Surrogate-model predictions

| formula | space group | system | method | remark | result |
|---|---|---|---|---|---|
| C-type Y2O3 | - | Ga_O–Ca_Y complex | ML-estimated HSE06 | shallow levels aren't counted | (0/-) CTL above the VBM 3.49 eV |
| 4H-SiC | P63mc | Sn_Si–As_Si complex | surrogate HSE06 | - | association energy for EF at midgap (> 0 is attractive) -0.03 eV |
| monoclinic HfO2 | P21/c | Y_Hf–Na_Hf complex | ML-estimated HSE06 | - | association energy for Na_Hf^• + Y_Hf′ ⇌ (Na_Hf–Y_Hf)^× (> 0 is attractive) 0.63 eV |
| α-quartz SiO2 | - | Se_O–Sb_Si complex | ML-predicted HSE06 | shallow levels aren't counted | (+/-) CTL above the VBM 4.59 eV |